We used a machine-learned model to estimate what the named method would give for every value below; these are not calculations or measurements. Some random noise has been added.

Going by ML-estimated r2SCAN, the film-substrate work of separation (including relaxation, with the impurity remaining on the surface where it is more stable) for Pt(001) on rutile-type RuO2(110) with Cl at a dose of 2.0e14 cm^-2 where the two meet (remark: not checked against measurements) should be 0.7 J m-2.
Estimated relaxed separation work (lower of the values for leaving the impurity on the film or on the substrate) for aluminium diboride-type MgB2(10-11) covered first with 4.4e14 atoms/cm² of O and then with In(101) (remark: this method has passed no lab check, and failed one on pairs that react) (ML-estimated r2SCAN+rVV10): 1.1 J m-2.
Modelling the interface between Al3Sc(111) and rhombohedral trifluoride-type AlF3(01-12) containing 9.7e14 Cl atoms per square centimetre (remark: this method failed a lab check: a work of adhesion's change between two substrates) with ML-estimated r2SCAN+rVV10, one finds that the relaxed separation work (lower of the values for leaving the impurity on the film or on the substrate) is 0.4 J m-2.
With the ML-estimated r2SCAN functional, the relaxed adhesion energy (work per area to split the interface, minimized over which surface keeps the impurity) for Cu(111) in contact with Fe2P-type Pd2Si(0001) across an interface containing an amount of O equivalent to 0.21 ML (remark: not checked against measurements) works out to 1.95 J m-2.
With exchange and correlation described by ML-estimated r2SCAN+rVV10, the work of adhesion (energy per area to part the interface into relaxed surfaces, leaving the impurity where the energy is lower) for an overlayer of CoAl(110) on rhombohedral MoB2-type MoB2(01-12) with B at 4.6 atoms per nm² at the buried interface (remark: this method has passed no lab check, and failed one on pairs that react) is about 3.86 J m-2.
The relaxed work of separation for the Sn(100)/rock salt-type BaO(001) boundary decorated with 1.1e15 Si atoms per square centimetre (remark: this method failed a lab check: a work of adhesion's change between two substrates), according to ML-estimated r2SCAN+rVV10, is 1.18 J m-2.
Next is the Ru(0001)-on-rock salt-type LiF(001) interface carrying 6.9 Si atoms per square nanometre (remark: not checked against measurements), where ML-estimated r2SCAN puts the work of adhesion (energy per area to part the interface into relaxed surfaces, leaving the impurity where the energy is lower) at 0.05 J m-2.
With ML-estimated r2SCAN, the work of separation for an interface holding Cr at 8.4 atoms per nm² between Pb(001) and β-YF3-type YF3(001) (remark: not checked against measurements) is 0.71 J m-2.
The relaxed work of adhesion obtained with ML-estimated r2SCAN for Ag(001) deposited over Cl at 0.40 monolayer coverage on delafossite-type PdCoO2(01-12) (remark: not checked against measurements) is about 0.2 J m-2.
Estimated relaxed interfacial work of separation for the Cu(111)/rutile-type RuO2(100) interface with a sheet density of 6.3e14 N atoms per cm² (remark: not checked against measurements) (ML-estimated r2SCAN): about 1.1 J m-2.
What does ML-estimated r2SCAN+rVV10 give for the relaxed separation work (lower of the values for leaving the impurity on the film or on the substrate) of the Nb(110)/anti-CdI2-type Ta2C(0001) interface with Cl at a coverage of 0.91 ML (remark: this method has passed no lab check, and failed one on pairs that react)? 1.4 J m-2.
The ML-estimated r2SCAN prediction for the relaxed adhesion energy (work per area to split the interface, minimized over which surface keeps the impurity) of the Pd(001)/tungsten carbide-type MoC(10-10) boundary decorated with 10.9 atoms of N per square nanometre (remark: not checked against measurements) is 1.9 J m-2.
If you need the relaxed work of adhesion for rhenium diboride-type ReB2(11-20) covered first with a sheet density of 1.2e15 Mg atoms per cm² and then with TiN(001) (remark: this method has passed no lab check, and failed one on pairs that react), ML-estimated r2SCAN+rVV10 gives 1.5 J m-2.
